Neural-network predictions (not simulated directly)

| Compound | Symmetry | Functional | Stiffness matrix element C66 [GPa] |
|---|---|---|---|
| orthorhombic MgCoIn2 | Cmcm, #63 | ML-r2SCAN | 33 |
| tetragonal Ni4NbAl5 | P4/mmm, #123 | ML-r2SCAN | 117 |
| triclinic Hg2CdO2(SeO4) | P-1, #2 | ML-r2SCAN | 15 |
| orthorhombic Gd2In3Ag9 | Cmcm, #63 | ML-r2SCAN | 29 |
| orthorhombic CrFeRh2O6 | Pna21, #33 | ML-r2SCAN+U | 98 |
| tetragonal ScFe2Ga7 | I4/mmm, #139 | ML-r2SCAN | 49 |
| monoclinic Hf4GeTe4 | C2/m, #12 | ML-r2SCAN+rVV10 | 41 |
| Ag4CuPt | I422 | ML-r2SCAN | 48 |
| tetragonal Ca5InGa2 | I4/mcm, #140 | ML-r2SCAN | 27 |
| Ru5PdBe4 | P4/mmm | ML-r2SCAN | 141 |
| tetragonal Ni6SnS2 | I4mm, #107 | ML-r2SCAN | 62 |
| triclinic Ba15Pr6Ga3Os2Au6 | P-1, #2 | ML-r2SCAN | 12 |
| Ag2Si2O7 | C2/c | ML-r2SCAN | 34 |
| tetragonal La4Ru5Cu | P4/mmm, #123 | ML-r2SCAN | 25 |
| monoclinic Y2IrV3 | Cm, #8 | ML-r2SCAN | 35 |
| tetragonal Sc2Ni3RhSi4 | P-4m2, #115 | ML-r2SCAN | 80 |
| orthorhombic Gd2Hf6Zn3Cd2Sn5 | Cmcm, #63 | ML-r2SCAN | 62 |
| K3VO2(SO4)2 | P21 | ML-r2SCAN | 11 |
| orthorhombic HfFe4Ge2 | Pnnm, #58 | ML-r2SCAN | 94 |
| Y4IrTi3 | Pmm2 | ML-r2SCAN | 36 |
| CsCuSiS3 | C2221 | ML-r2SCAN+rVV10 | 9 |
| tetragonal CaPt2GeSi | P4/nmm, #129 | ML-r2SCAN | 9 |
| orthorhombic Rh4MnRu3 | Pmmm, #47 | ML-r2SCAN | 185 |
| orthorhombic CaAlTmO4 | Cmcm, #63 | ML-r2SCAN+U | 55 |
| orthorhombic BaAl2 | Imma, #74 | ML-r2SCAN | 38 |
| orthorhombic ScNiCuIn | Pmmm, #47 | ML-r2SCAN | 61 |
| Gd3Ni2 | C2/m | ML-r2SCAN | 23 |
| monoclinic C5H6HfO4 | P2/c, #13 | ML-r2SCAN+rVV10 | 13 |
| orthorhombic ZnCr2AuO6 | Cmmm, #65 | ML-r2SCAN | 53 |
| orthorhombic VNi4Au | Amm2, #38 | ML-r2SCAN | 96 |
| HfZrRh2 | P4/mmm | ML-r2SCAN | 44 |
| orthorhombic Sr2Sn3P3 | Immm, #71 | ML-r2SCAN | 30 |